| crystal | space group | system | functional | remark | result |
|---|---|---|---|---|---|
| Nb3Rh3C | Fd-3m | - | ML-DFT-PBEsol | - | estimated band gap 0.00 eV |
| rhombohedral MgB9N(01-15) deposited on L-Mg2NF(101) | - | - | ML-r2SCAN+rVV10 with HSE06 band edges | - | valence band lineup (MgB9N measured from Mg2NF) 1.07 eV |
| AuPS | Pca2_1 | - | ML-r2SCAN+D4 | - | estimated band gap 0.63 eV |
| YCu2Ge2 | I4/mmm | - | ML-r2SCAN+rVV10 | - | B0 116 GPa |
| hexagonal BN(0001) deposited on tetragonal Sr4As2O(001) | - | - | ML-r2SCAN+rVV10 with HSE06 band edges | - | valence band lineup (BN measured from Sr4As2O) -3.34 eV |
| FrAg2TaSeS3 | Pmn2_1 | - | ML-hybrid DFT (HSE06) | - | estimated band gap 2.80 eV |
| B2 YAg(110)/orthorhombic Sb2Se3(100) interface | - | - | ML-r2SCAN+rVV10 | this method failed a lab check | interface separation energy 2.20 J/m2 |
| Sc2Co5B4 | Fmmm | B and Sc on each other's sites, charge: 0 | ML-DFT (r2SCAN) | - | energy required to interchange two atoms on nearby lattice sites 4.91 eV |